Machine-learning estimates, not calculations

{"compound": "interface between Ba(110) and Zr-terminated SrZrO3(010)", "method": "surrogate r²SCAN+rVV10", "remark": "this method failed a lab check: a work of adhesion's change between two substrates", "work of separation [J/m²]": 1.31}
{"compound": "TaAs(103) (I4_1md) with a TiTe2(0001) (P-3m1) overlayer", "method": "surrogate r²SCAN+rVV10", "work of separation [J/m²]": 0.41}
{"compound": "BaZnOS(010) (Cmcm) with a V2B3(111) (Cmcm) overlayer", "method": "surrogate r²SCAN+rVV10", "remark": "this method failed a lab check: work of separation", "work of separation [J/m²]": 0.82}
{"compound": "Ba2ZnN2(101) (I4/mmm) with a Dy(0001) (P6_3/mmc) overlayer", "method": "surrogate r²SCAN+rVV10", "remark": "this method failed a lab check: work of separation", "work of separation [J/m²]": 1.55}
{"compound": "KPrO2(10-14) (R-3m) with a La2SiO5(100) (P2_1/c) overlayer", "method": "surrogate r²SCAN+rVV10", "work of separation [J/m²]": 1.11}
{"compound": "Im-3m Nb(110) on P-43m Cu3VS4(110)", "method": "surrogate r²SCAN+rVV10", "remark": "this method failed a lab check: work of separation", "work of separation [J/m²]": 2.57}
{"compound": "P63/mmc Tc(0001) on Fm-3m K2Te(111)", "method": "surrogate r²SCAN+rVV10", "remark": "this method failed a lab check: work of separation", "work of separation [J/m²]": 0.86}
{"compound": "interface between Nb(110) and YOF(0001)", "method": "surrogate r²SCAN+rVV10", "remark": "this method failed a lab check: a work of adhesion's change between two substrates", "work of separation [J/m²]": 0.65}
{"compound": "B13C2(01-12) (R-3m) with a Ca(111) (Fm-3m) overlayer", "method": "surrogate r²SCAN+rVV10", "work of separation [J/m²]": 3.02}
{"compound": "LaRu2(111) (Fd-3m) with a NdTe(100) (Fm-3m) overlayer", "method": "surrogate r²SCAN+rVV10", "work of separation [J/m²]": 1.86}
{"compound": "KErTe2(11-20) (R-3m) with a PdGe(011) (Pnma) overlayer", "method": "surrogate r²SCAN+rVV10", "remark": "this method failed a lab check: work of separation", "work of separation [J/m²]": 0.88}
{"compound": "SrGa2Te4(110) (Cccm) with a Mo2C(101) (Pbcn) overlayer", "method": "surrogate r²SCAN+rVV10", "remark": "this method failed a lab check: work of separation", "work of separation [J/m²]": 2.54}
{"compound": "Si(110) (Fd-3m) with a LaPt2(111) (Fd-3m) overlayer", "method": "surrogate r²SCAN+rVV10", "remark": "this method failed a lab check: work of separation", "work of separation [J/m²]": 2.99}
{"compound": "ZnPdF6(01-12) (R-3) with a ScAl3N4(010) (Cm) [wurtzite (11-20)] overlayer", "method": "surrogate r²SCAN+rVV10", "work of separation [J/m²]": 3.97}
{"compound": "R3m NiS(11-20) on I4/mmm Ba2ZnN2(001)", "method": "surrogate r²SCAN+rVV10", "remark": "this method failed a lab check: work of separation", "work of separation [J/m²]": 1.22}
{"compound": "interface between Ni(111) and LaGaO3(100)", "method": "surrogate r²SCAN+rVV10", "remark": "this method failed a lab check: a work of adhesion's change between two substrates", "work of separation [J/m²]": 1.68}
{"compound": "ZrB12(110) (Fm-3m) with a WB2(0001) (P6_3/mmc) overlayer", "method": "surrogate r²SCAN+rVV10", "work of separation [J/m²]": 5.18}
{"compound": "Y(0001) on NiSi2(111) (fluorite structure)", "method": "surrogate r²SCAN+rVV10", "remark": "this method has passed no lab check, and failed one on pairs that react", "work of separation [J/m²]": 3.03}
{"compound": "ZnS(0001)B (P6_3mc) with a Co(0001) (P6_3/mmc) overlayer", "method": "surrogate r²SCAN+rVV10", "remark": "this method failed a lab check: work of separation", "work of separation [J/m²]": 2.1}
{"compound": "I4/mmm Sr4P2O(101) on R-3c Ga2O3(10-11)", "method": "surrogate r²SCAN+rVV10", "work of separation [J/m²]": 1.76}
{"compound": "Nb2O5(111) (C2/c) with a TaP(103) (I4_1md) overlayer", "method": "surrogate r²SCAN+rVV10", "remark": "this method failed a lab check: work of separation", "work of separation [J/m²]": 1.22}
{"compound": "Hf3AlN(021) (Cmcm) with a Pt2Si(100) (I4/mmm) overlayer", "method": "surrogate r²SCAN+rVV10", "work of separation [J/m²]": 4.06}
{"compound": "P4/mbm V3B2(201) on Fm-3m ScAs(100)", "method": "surrogate r²SCAN+rVV10", "work of separation [J/m²]": 2.33}
{"compound": "Cmcm TaB(010) on Cmme Pb2OClF(111)", "method": "surrogate r²SCAN+rVV10", "remark": "this method failed a lab check: work of separation", "work of separation [J/m²]": 2.31}